| formula | space group | system | functional | remark | result |
|---|---|---|---|---|---|
| rhombohedral carbon (C) | R-3m | single nickel impurity atom | ML-r²SCAN+rVV10 | - | heat of solution with respect to the pure elemental solute 5.4 eV |
| V3Pd on β-Ga2O3(100) | - | - | ML-r²SCAN with HSE06 band edges | this method failed a lab check | electron injection barrier 0.2 eV |